ML-DFT (r2SCAN) predicts that Hf3Fe2Cu (P4/mmm) has a DOS(EF) of 0.575 per eV per atom. ML-DFT (r2SCAN) gives Hf4BN3 (Pm-3m, No. 221) a DOS(EF) of 0.250 per eV per atom. ML-DFT (r2SCAN) predicts that W4CoTe8 (P-3m1, No. 164) has a DOS(EF) of 0.297 per eV per atom. ML-DFT (r2SCAN) gives La4Te5Cu2 (P2/m) a DOS(EF) of 0.297 per eV per atom. ML-DFT (r2SCAN) predicts that AuGa2Rh5 (Pbam, No. 55) has a DOS(EF) of 0.81 per eV per atom. ML-DFT (r2SCAN) predicts that AgFe3Sr8Ge8 (R3, No. 146) has a DOS(EF) of 0.343 per eV per atom. ML-DFT (r2SCAN) gives DyZn2Ga3Cu8 (Cmce) a DOS(EF) of 0.308 per eV per atom. ML-DFT (r2SCAN) predicts that ZnPdMg2 (P21/m, No. 11) has a DOS(EF) of 0.331 per eV per atom.